Properties predicted by machine learning for known or invented materials (not calculations).

We ran ML-DD-RSH-CAM on oxygen-site nitrogen (N_{O}) in MgSe2O5 (Pbcn, orthorhombic) (remark: further charges may be stable) and found that its donor level (1+/0) above E_v is 1.17 eV.
We ran ML-HSE06 on indium-site manganese (Mn_{In}) in ordered In0.75Al0.25As (P-43m, cubic) (remark: further charges may be stable) and found that its donor level (1+/0) above E_v is 0.01 eV.
We ran ML-HSE06 on In on Cd's site in Ag2CdSiS2Se2 (Fmm2) (remark: further charges may be stable) and found that its donor level (1+/0) above E_v is 1.44 eV.
When Ta on Hf's site in Hf3GeO8 (P-43m) is calculated with ML-r2SCAN with HSE06 band edges (remark: further charges may be stable), the donor level (1+/0) above E_v is 4.25 eV.
We ran ML-r2SCAN with HSE06 band edges on a hydrogen vacancy defect (Vac_{H}) in C12H12ClNO3 (P-1, triclinic) (remark: further charges may be stable) and found that its donor level (1+/0) above E_v is 1.13 eV.
We ran ML-HSE06 on oxygen-site barium (Ba_{O}) in Ti5Pb5O14 (P1, triclinic) (remark: further charges may be stable) and found that its donor level (1+/0) above E_v is 0.84 eV.
When a phosphorus self-interstitial (P_{i}) in CaSi7P10 (P1, triclinic) is calculated with ML-HSE06 (remark: further charges may be stable), the donor level (1+/0) above E_v is 1.34 eV.
When interstitial Li in MgHgSe2 (P3m1) is calculated with ML-r2SCAN+rVV10 with HSE06 band edges (remark: further charges may be stable), the donor level (1+/0) above E_v is 1.20 eV.
When antisite copper on the zirconium sublattice (Cu_{Zr}) in ZrCuKSeS2 (Cmcm, orthorhombic) is calculated with ML-HSE06 (remark: further charges may be stable), the donor level (1+/0) above E_v is 0.01 eV.
When copper-site palladium (Pd_{Cu}) in CuYSe2 (C2/m, monoclinic) is calculated with ML-DD-RSH-CAM (remark: further charges may be stable), the donor level (1+/0) above E_v is 1.01 eV.
We ran ML-HSE06 on a magnesium vacancy defect (Vac_{Mg}) in WMgSr2O6 (C2/m, monoclinic) (remark: further charges may be stable) and found that its donor level (1+/0) above E_v is 1.29 eV.
We ran ML-HSE06 on an arsenic self-interstitial (As_{i}) in ordered GaSb0.125As0.875 (F-43m, cubic) (remark: further charges may be stable) and found that its donor level (1+/0) above E_v is 0.27 eV.
When zinc-site aluminum (Al_{Zn}) in ordered Mg0.125Zn0.875Se (F-43m, cubic) is calculated with ML-DD-RSH-CAM (remark: further charges may be stable), the donor level (1+/0) above E_v is 3.12 eV.
When antisite indium on the lithium sublattice (In_{Li}) in In5LiO8 (F-43m, cubic) is calculated with ML-HSE06 (remark: further charges may be stable), the donor level (1+/0) above E_v is 2.66 eV.
We ran ML-PBE0 on hafnium-site manganese (Mn_{Hf}) in HfO2 (P21/c, monoclinic) (remark: further charges may be stable) and found that its donor level (1+/0) above E_v is 0.38 eV.
When magnesium-site aluminum (Al_{Mg}) in ordered MgS0.25Se0.75 (P-43m, cubic) is calculated with ML-HSE06 (remark: further charges may be stable), the donor level (1+/0) above E_v is 3.58 eV.
When calcium-site lanthanum (La_{Ca}) in SnTiCa2Si2O10 (P-1, triclinic) is calculated with ML-r2SCAN with HSE06 band edges (remark: further charges may be stable), the donor level (1+/0) above E_v is 3.88 eV.
When oxygen-site sulfur (S_{O}) in SnHfO4 (Cmmm, orthorhombic) is calculated with ML-HSE06 (remark: further charges may be stable), the donor level (1+/0) above E_v is 1.11 eV.
We ran ML-HSE06 on nitrogen-site phosphorus (P_{N}) in HfBaN2 (P4/nmm, tetragonal) (remark: further charges may be stable) and found that its donor level (1+/0) above E_v is 0.49 eV.
When interstitial H in MoSeS (P-6m2) is calculated with ML-r2SCAN+rVV10 with HSE06 band edges (remark: further charges may be stable), the donor level (1+/0) above E_v is 0.94 eV.
We ran ML-HSE06 on Ni on Be's site in BaBe2Si2O7 (Pmn21) (remark: further charges may be stable) and found that its donor level (1+/0) above E_v is 1.70 eV.
We ran ML-DD-RSH-CAM on selenium-site iodine (I_{Se}) in RuPSe (P21/c, monoclinic) (remark: further charges may be stable) and found that its donor level (1+/0) above E_v is 0.42 eV.
When Y on Hf's site in HgY2HfO6 (R3) is calculated with ML-HSE06 (remark: further charges may be stable), the donor level (1+/0) above E_v is 0.35 eV.
We ran ML-HSE06 on an oxygen vacancy defect (Vac_{O}) in BaSiO3 (Pm-3m, cubic) (remark: further charges may be stable) and found that its donor level (1+/0) above E_v is 3.27 eV.